* rock salt-structured CaO (110) covered by CoAl (110): ML-r2SCAN+rVV10 with HSE06 band edges n-type SBH 1.98 eV
* FeSeO3 (2L): ML-r2SCAN+rVV10 (remark: this method failed a lab check) separation energy per unit area 0.364 J m-2
* V10Si7 [P-31m]: ML-r2SCAN bulk modulus K 194 GPa
* indium in aluminum at 500 K: ML-r2SCAN GB segregation free energy -0.51 eV
* Pt6Ag9Sr3Se13 [R-3]: ML-HSE06 estimated energy band gap 0.00 eV
* Zn2TeSe [P-4m2], aluminum at the zinc position (Al_Zn): ML-HSE06 (remark: further charges may be stable) (1+/0) charge transition level above the VBM 1.98 eV
* tetragonal TeO2 (100)/orthorhombic BaI2 (001) stack: ML-r2SCAN+rVV10 with HSE06 band edges valence band offset of TeO2 with respect to BaI2 -1.14 eV
* Au2Al2Te3MoO16 [P1]: ML-HSE06 estimated energy band gap 1.53 eV
* amorphous Co44Ni34B20Al2: ML-r2SCAN (remark: a learned potential made the glass) formation energy -0.01 eV/atom
* Zr2Ag–InAlP2 (001) interface: ML-r2SCAN interfacial energy per unit area (γ_int) -1.17 J m-2
* a-TaBOxNy (Ta:B = 90:10, O:N = 24:76): ML-r2SCAN+rVV10 (remark: a learned potential made the glass) mass density ρm 9.04 g/cc
* NpCa2CsO5 [Immm]: ML-r2SCAN effective mass (holes) 16.1 m0